Formula  Space group  System  Functional  Remark  Result
double-layer Mg2FeO3Br  -  -  ML-r²SCAN+rVV10  this method failed a lab check  energy per unit area required to separate the layers 0.30 J m-2
monoclinic CsSmP4S12  P21/c, monoclinic  -  ML-r²SCAN  -  electron band mass 3 m0
hexagonal Co7Sb  P-6m2, hexagonal  -  ML-r²SCAN  -  heat of formation 0.2 eV/atom
SrV3O7  Pmmn  -  ML-r²SCAN+U, with HSE06's ε∞  -  static dielectric constant 8
melt-quenched amorphous ZrGaSi (atomic ratio Zr:Ga:Si = 54:24:22)  -  -  ML-r²SCAN+rVV10  a learned potential made the glass  Young's modulus of elasticity 123 GPa
tetragonal ZnIn2SiN4  I-42m, tetragonal  Li substitutional on Zn  ML-DD-RSH-CAM  further charges may be stable  E(0/-) - E_VBM 0.7 eV
Lu2O3 (110) covered by hexagonal Co (10-10)  -  -  ML-r²SCAN+rVV10 with HSE06 band edges  this method failed a lab check  n-type SBH 2.1 eV
Nb8V3N12  R-3m  neutral N vacancy, N-rich  ML-r²SCAN  -  defect formation energy 1.4 eV
glassy ZnSeS (atomic ratio Zn:Se:S = 24:46:30)  -  -  ML-r²SCAN+rVV10  a learned potential made the glass  Young's modulus of elasticity 22 GPa
AgNbO3/AgSbO3 on Sr0.5Ca0.5HfO3(001)  -  -  an ML model of a dielectric-dependent hybrid+SOC  this method failed a lab check  valence band offset (AgNbO3 relative to AgSbO3) 0.1 eV
Pt (001) bonded to N-terminated ε-Fe2N-structured Ta2N (−12−11)  -  -  ML-r²SCAN+rVV10  this method failed a lab check  reversible work per unit area to separate the interface into two free surfaces 4.6 J m-2
orthorhombic NiFeO(KO4)2  Pnma, orthorhombic  -  ML-r²SCAN+U  -  estimated energy gap 1.0 eV